ML-r2SCAN+rVV10 gives amorphous B42Al36Si12P10 oxide (remark: a learned potential made the glass) a formation energy of -2.8 eV/atom.
ML-RPBE predicts that tetragonal Co₂Si₂Ti (112) in I4/mmm has a RPBE ΔE_ads(*N) of -0.8 eV.
ML-HSE06 gives hexagonal BBaF₁₀P in P6̄2m a high-frequency dielectric constant of 1.9.
ML-r²SCAN gives amorphous SiO2/HfO2 with an oxide layer of 75% Zr and 25% Ra (remark: a learned potential made the glass; this method failed a lab check; the HfO2 is largely crystalline) a change in threshold voltage of -0.49 V.
ML-r2SCAN+rVV10 with HSE06 band edges predicts that an orthorhombic CaSc₂O₄(100)/trigonal SiO₂(101̄0) heterostructure has a valence band lineup (CaSc₂O₄ measured from SiO₂) of 1.7 eV.
ML-r2SCAN+rVV10 predicts that tetragonal calcium hydride chloride (CaHCl) in P4/nmm (remark: without LO-TO splitting) has an ω_max(Γ) of 1068 cm^-1.
ML-PBEsol predicts that orthorhombic HfPd (010) in Cmcm has an E_vac − E_F of 4.1 eV.
ML-HSE06 + spin-orbit coupling gives the In₀.₅Ga₀.₅As₀.₉₃₇₅P₀.₀₆₂₅/MgS₀.₅Se₀.₃₇₅Te₀.₁₂₅ interface on a (001) InP substrate (remark: this method failed a lab check) a conduction band lineup (MgS₀.₅Se₀.₃₇₅Te₀.₁₂₅ measured from In₀.₅Ga₀.₅As₀.₉₃₇₅P₀.₀₆₂₅) of 1.1 eV.